Rough figures, taken from calculations and perturbed at random

We ran approximate HSE06 on the Hf vacancy and one H atom in an interstitial position on neighbouring sites in baddeleyite-type HfO2 and found that its energy of the -1/-3 transition above the valence band top is 1.64 eV.
When Be occupying one Ga site with Ca on the Ga sublattice as its nearest neighbour in β-Ga2O3 is calculated with approximate HSE06, the (-1/-2) level measured from the valence band maximum is 2.28 eV.
When P replacing a Si atom next to Ti on the Hf site in hafnon, HfSiO4 is calculated with approximate HSE06, the thermodynamic -1/-2 level above the valence band is 5.89 eV.
We ran approximate HSE06 on a complex of C replacing a N atom and Ge in place of one Si atom in β-Si3N4 and found that its location of ε(0/-1) above the valence band edge is 1.53 eV.
We ran approximate HSE06 on a single O vacancy directly beside C at a site normally held by Si in alpha-quartz SiO2 [P3221] (remark: C_Si–v_O(+2) may not be converged; C_Si–v_O(0) may not be converged; C_Si–v_O(0) has rearranged away from the named sites) and found that its ε(+2/0) referenced to the valence band edge is 3.71 eV.
We ran approximate HSE06 on a complex of Hf substituting for Al and the Hf_Al substitutional defect at nearest-neighbour separation in α-Al2O3 and found that its transition level above valence band (-1/-2) is 8.54 eV.